Surrogate-model predictions

{"compound": "Ti₃AlN(110)/Nb₂Se(001) junction", "method": "ML-estimated r2SCAN+rVV10", "ideal work of separation (W_sep) [J/m2]": 2.67}